Calculated results with some random noise added

| compound | space group | system | functional | remark | result |
|---|---|---|---|---|---|
| HfZrO4 | Pc | C on O's site next to Ga on Hf's site, an ordered alloy | approximate HSE06 | the host may rearrange around C_O–Ga_Hf(+5); C_O–Ga_Hf(+5) may not be converged; the host may rearrange around C_O(+6); C_O(+6) may not be converged; the host may rearrange around Ga_Hf(+1) | association energy (Fermi level at the host's own trapped hole's level, positive if bound) 1.84 eV |
| monoclinic HfO2 | P2_1/c | S-Ba pair (S_O–Ba_Hf) | approximate HSE06 | the host may rearrange around Ba_Hf(0) | association energy (Ba_Hf^0 + S_O^2+ → (Ba_Hf-S_O)^2+, positive if bound) 3.87 eV |
| quartz (SiO2) | P3_221 | N-C pair (N_O–C_Si) | approximate HSE06 | some electrons of C_Si(-2) may be the host's own; the host may rearrange around C_Si(-2) | association energy (Fermi energy at the conduction band edge, positive if bound) 0.22 eV |
| 2H-AlN | - | Sc-Ge pair (Sc_Al–Ge_Al) | approximate HSE06 | - | association energy (Ge_Al^+ + Sc_Al^0 → (Ge_Al-Sc_Al)^+, positive if bound) 0.01 eV |
| wurtzite ZnO | P6_3mc | Sn-Ga pair (Sn_Zn–Ga_Zn) | approximate HSE06 | - | association energy (neutral defects, positive if bound) -0.2 eV |
| anatase TiO2 | - | vacancy-Mg pair (Vac_O–Mg_Ti) | approximate HSE06 | - | association energy (neutral defects, positive if bound) 5.63 eV |
| beta-Ga2O3 | - | Hf-Ca pair (Hf_Ga–Ca_Ga) | approximate HSE06 | - | association energy (Ca_Ga^- + Hf_Ga^+ → (Ca_Ga-Hf_Ga)^0, positive if bound) 0.62 eV |
| Si-I | - | H-Au pair (H_i–Au_Si) | approximate HSE06 | - | association energy (neutral defects, positive if bound) 1.28 eV |
| alpha-Al2O3 | R-3c | Ti on Al's site next to interstitial H | approximate HSE06 | - | association energy (neutral defects, positive if bound) 1.95 eV |
| diamond-cubic Ge | Fd-3m | Si-B pair (Si_Ge–B_Ge) | approximate HSE06 | - | association energy (Fermi energy at the conduction band edge, positive if bound) 0.02 eV |
| bixbyite In2O3 | Ia-3 | Sn on In's site next to Zn on In's site | approximate HSE06 | - | association energy (Fermi energy at the conduction band edge, positive if bound) 0.41 eV |
| rock-salt MgO | - | H-F pair (H_i–F_O) | approximate HSE06 | - | association energy (F_O^+ + H_i^- → (F_O-H_i)^0, positive if bound) 1.88 eV |
| 4H-SiC | - | vacancy-As pair (Vac_C–As_Si) | approximate HSE06 | - | association energy (As_Si^+ + Vac_C^- → (As_Si-Vac_C)^0, positive if bound) 1.87 eV |
| zinc-blende InP | - | vacancy-N pair (Vac_P–N_P) | approximate HSE06 | - | association energy (N_P^0 + Vac_P^3+ → (N_P-Vac_P)^3+, positive if bound) 0.33 eV |
| zircon-type ZrSiO4 | - | vacancy-Al pair (Vac_O–Al_Si) | approximate HSE06 | - | association energy (Al_Si^- + Vac_O^+ → (Al_Si-Vac_O)^0, positive if bound) 0.71 eV |
| wurtzite GaN | - | Sc-Ca pair (Sc_Ga–Ca_Ga) | approximate HSE06 | - | association energy (Ca_Ga^+ + Sc_Ga^0 → (Ca_Ga-Sc_Ga)^+, positive if bound) -0.36 eV |
| α-SnO | P4/nmm | H-vacancy pair (H_i–Vac_O) | approximate HSE06 | the atom fills the vacancy | association energy (Fermi energy at mid-gap, positive if bound) 1.78 eV |
| monoclinic ZrO2 | - | Ta-C pair (Ta_Zr–C_O) | approximate HSE06 | - | association energy (C_O^2- + Ta_Zr^+ → (C_O-Ta_Zr)^-, positive if bound) 0.81 eV |
| monoclinic ZnGaInO4 | P2/m | F-Hf pair (F_i–Hf_In), ordered alloy | approximate HSE06 | Hf_In–F_i can rearrange into a lower defect; F_i can rearrange into a lower defect | association energy (Fermi energy at the conduction band edge, positive if bound) 0.22 eV |